Values estimated by a neural network for real and hypothetical materials.

ML-r2SCAN run on MnCuBiIr2Ru2 (space group P4/nmm), (001) surface plane finished: surface energy = 0.3 J/m^2
ML-r²SCAN+rVV10, quasi-harmonic to first order run on CsK2Ag3P2 (space group R-3m) finished: mean linear thermal expansion coefficient at room temperature from r2SCAN = 22 ppm/K
ML-r2SCAN run on Sr8PdPt2 (space group C2/m) finished: formation energy per atom = -0.5 eV per atom
an ML model of the study of a defect (r²SCAN, against HSE06's band edges, with one trapped carrier's self-interaction removed) run on Zr7Ga2Sn7S24 (space group Fmm2), Nb on Zr's site (remark: further charges may be stable) finished: energy of formation of the defect with the Fermi energy at the gap centre, in the growth limit that favours it = 0.6 eV
ML-r²SCAN+rVV10 run on NaLaSnO4 (space group Pmc2_1) finished: formation energy per atom = -2.6 eV per atom
ML-r²SCAN+rVV10 with HSE06 band edges run on SiC(110) (zinc blende type)/Re(0001) interface finished: Schottky barrier to the conduction band = 0.6 eV
ML-r²SCAN+rVV10 with HSE06 band edges run on triclinic HfZrO4(110) [baddeleyite (110)] covered by TiAl3(001) (remark: this method failed a lab check) finished: Schottky barrier to the conduction band = 1.1 eV
ML-r2SCAN run on LaB6–In2AsP(110) interface finished: interfacial energy = 1.0 J/m^2